These calculated values have been blurred a little, so none is exact.

Property: E_b (> 0 is attractive) for neutral defects; system: Ti on Si's site next to interstitial N in 4H-SiC (P63mc) (remark: Ti_Si–N_i can rearrange into a lower defect; N_i can rearrange into a lower defect); approximate hybrid DFT (HSE06) value: about 0.9 eV.
For Ge at a substitutional site next to B at a substitutional site in diamond cubic silicon (Fd-3m, no. 227), the approximate hybrid DFT (HSE06) E_b (> 0 is attractive) for neutral defects is about 0.01 eV.
Turning to a Te-on-As substitution next to a C-on-As substitution in cubic gallium arsenide, the approximate hybrid DFT (HSE06) E_b (> 0 is attractive) for neutral defects amounts to about 2.0 eV.
Q: What is the approximate hybrid DFT (HSE06) E_b (> 0 is attractive) for neutral defects for Ge on Ga's site next to Si on Ga's site in β-Ga2O3 (C2/m)? A: -0.14 eV.
Approximate hybrid DFT (HSE06) puts the E_b (> 0 is attractive) for neutral defects for a S-on-P substitution next to a Mg-on-In substitution in cubic indium phosphide (F-43m, no. 216) at about 1.53 eV.
Estimated E_b (> 0 is attractive) for neutral defects for a Zn self-interstitial next to a N-on-O substitution in wurtzite zinc oxide (approximate hybrid DFT (HSE06)): about 2.86 eV.
Result for a Cu vacancy defect next to a Na-on-Cu substitution in cuprite copper(I) oxide (remark: the host may rearrange around v_Cu(0)), approximate hybrid DFT (HSE06) level, E_b (> 0 is attractive) for neutral defects: about 0.5 eV.
The E_b (> 0 is attractive) for neutral defects for a Sr-on-Zr substitution next to a Cl-on-O substitution in monoclinic zirconium dioxide (remark: the host may rearrange around Sr_Zr(0)), according to approximate hybrid DFT (HSE06), is about 3.5 eV.
In the approximate hybrid DFT (HSE06) description of Sb on Ge's site next to Sn on Ge's site in diamond-cubic Ge (Fd-3m), the E_b (> 0 is attractive) for neutral defects is about -0.40 eV.
What does approximate hybrid DFT (HSE06) give for the E_b (> 0 is attractive) for neutral defects of an interstitial F atom next to an interstitial F atom in alpha-quartz silica (remark: the host may rearrange around F_i–F_i(0); F_i can rearrange into a lower defect)? about 2.18 eV.
This section concerns an In vacancy defect next to a Cd-on-In substitution in ZB indium phosphide (remark: Cd_In–v_In(0) can rearrange into a lower defect; the host may rearrange around Cd_In–v_In(0); Cd_In–v_In can rearrange into a lower defect; v_In(0) can rearrange into a lower defect; the host may rearrange around v_In(0); v_In can rearrange into a lower defect), whose E_b (> 0 is attractive) for neutral defects in approximate hybrid DFT (HSE06) is 1.92 eV.
Method: approximate hybrid DFT (HSE06); property: E_b (> 0 is attractive) for neutral defects; structure: a Zn-on-Sn substitution next to a Zn-on-Sn substitution in tetragonal rutile tin dioxide (remark: the host may rearrange around Zn_Sn–Zn_Sn(0)); value: about 1.72 eV.
This section concerns an interstitial O atom next to an interstitial O atom in alpha-germanium, whose E_b (> 0 is attractive) for neutral defects in approximate hybrid DFT (HSE06) is about 0.46 eV.
At the approximate hybrid DFT (HSE06) level, the E_b (> 0 is attractive) for neutral defects for N on P's site next to a vacancy of Ga in zinc-blende GaP (F-43m) (remark: N_P–v_Ga can rearrange into a lower defect; v_Ga can rearrange into a lower defect) is -0.3 eV.
